Crystal & Space group & Case & Theory & Remark & Result \\
\hline
monoclinic ZrTi2Ir4As4 & Pm, #6 & - & ML-r2SCAN & - & volume 16.8 Å³/atom \\
rhombohedral Bi2Pd5Se8S3 & R3m, #160 & - & ML-r2SCAN & - & density 6.81 g/cm³ \\
tetragonal Mg5NiAg4 & P4/mmm, #123 & - & ML-r2SCAN & - & states at Fermi level with spin-orbit coupling 0.331 per eV per atom \\
orthorhombic Pd4CuGa & Cmmm, #65 & - & ML-r2SCAN & - & interband ε2 (1.5 eV) 22.1 \\
orthorhombic Ho5Ni2In4 & Pbam, #55 & - & ML-r2SCAN & - & sunlight absorbed by an opaque piece 43.5 % \\
tetragonal SrLa5Ni2N6 & P4mm, #99 & - & ML-r2SCAN & - & spin polarisation of current -62 % \\
MnSnPt2 & I4/mmm & - & ML-r2SCAN & - & states at Fermi level 0.352 per eV per atom \\
tetragonal Al2AsN & P-4m2, #115 & temperature: 300 K & ML-r2SCAN & - & tunnelling percent of conductivity 0.0 \\
triclinic TiCr2Sb3S10 & P-1, #2 & - & ML-HSE06+D3 & - & density 4.30 g/cm³ \\
monoclinic Fe2Al3O8 & C2/m, #12 & - & ML-r2SCAN & - & mean phonon frequency 431 cm-1 \\
trigonal Sr4Y2Ga2S5O5 & P3121, #152 & - & ML-GW (G0W0@r2SCAN) & - & estimated least direct gap 4.66 eV \\
orthorhombic C16H14O2 & P21212, #18 & - & ML-r2SCAN+rVV10 & - & Young's modulus 14.9 GPa \\
monoclinic C3H11Br3InNSi & P21/c, #14 & - & ML-r2SCAN+rVV10 & - & elastic constant (C13) 6 GPa \\
Pb(111)/Pd-terminated PdCoO2(0001) interface & - & - & ML-r2SCAN+rVV10 & this method failed a lab check & work of adhesion (at most twice the metal's surface energy) 0.97 J/m² \\
tetragonal ordered CaMg0.5Zn1.5Si4Rh & P-4m2, #115 & - & ML-r2SCAN & - & interband ε2 (0.5 eV) 50 \\
Ga2ScN3 & Imm2 & N on Ga's site & ML-r2SCAN with HSE06 band edges & further charges may be stable & transition level below conduction band (+1/0) 1.58 eV \\
monoclinic LaAgSnTe3 & P21/m, #11 & - & ML-r2SCAN+rVV10 shifted to the HSE06 gap & - & efficiency of an ideal solar cell 0.5 μm thick by direct absorption 21.5 % \\
Sc3CeO & Cmcm & - & ML-r2SCAN & - & interband ε2 (1 eV) 30.7 \\
hexagonal TiPdIn & P63/mmc, #194 & - & ML-r2SCAN & - & interband ε2 (1.5 eV) 28.0 \\
monoclinic Sm2Te4O11 & C2/c, #15 & - & ML-r2SCAN + spin-orbit coupling & - & conduction spin splitting coefficient α 0.0000 eV Å \\
In0.3125Ga0.6875As0.75Sb0.25/ZnS0.25Se0.0625Te0.6875 on InP(001) & - & - & ML-HSE06 + spin-orbit coupling & - & estimated first layer's gap 0.493 eV \\
monoclinic CoV4O8 & Pm, #6 & - & ML-r2SCAN+U & - & log moment slope with log volume 0.26 \\
amorphous Hf71Ni15Ga8Si6 oxide & - & - & ML-r2SCAN+rVV10 & a learned potential made the glass & mean coordination of the cations 5.91 \\
orthorhombic Ta14MnSi2Mo14Pd & Cmmm, #65 & - & ML-r2SCAN & - & transverse sound speed 2.79 km/s \\